Surrogate-model predictions

{"formula": "P4/mmm Ba2Nb5O9(001) on Ibam SiSe2(010)", "xc": "ML-predicted r²SCAN+rVV10", "remark": "this method failed a lab check: work of separation", "work of separation [J/m²]": 0.68}